According to ML-r2SCAN meta-GGA, La in Pt at 450 K has a free energy of grain boundary segregation of -1.42 eV.

According to ML-r²SCAN+rVV10, CuGaO2(01-12) (R-3m) covered by PbTiO3(100) (P4mm) (remark: this method failed a lab check) has a work of interfacial separation of 1.58 J/m².